triclinic C6F12MnSb8O4 [P-1, triclinic] by ML-r2SCAN+rVV10 and HSE06 -> high-frequency dielectric constant 3.63
MoOS [R3m], P on S's site by ML-r2SCAN+rVV10 with HSE06 band edges (remark: further charges may be stable) -> acceptor level (0/-) above Ev 0.12 eV
hexagonal LiThCu4 [P63mc, hexagonal], (11-20) surface plane by ML-r²SCAN -> E_vac − EF 3.78 eV
amorphous Ga–Ge–Se (7 at.% Ga, 53 at.% Ge and 40 at.% Se) by ML-r2SCAN+D3 (remark: a learned potential made the glass) -> formation energy per atom (ΔEf) -0.12 eV atom⁻¹
cubic Mo3Si(110) on tetragonal TiGa3(112) by ML-r2SCAN+rVV10 (remark: this method failed a lab check) -> W_sep 4.26 J/m²
CaTa2O6 [P-31m], Ca migration by the vacancy mechanism, charge: 2, path: the easiest by ML-HSE06 on a learned potential's paths -> activation energy for migration 2.23 eV
Mo3N2 [R-3c] by ML-r²SCAN -> ρ(300 K) 46 micro-ohm cm
monoclinic silver thioarsenite [C2/c, monoclinic], temperature: 300 by ML-r2SCAN+rVV10 -> average lattice thermal conductivity κL at 300 K without isotope scattering (Boltzmann transport equation, r2SCAN) 0.44 W/m·K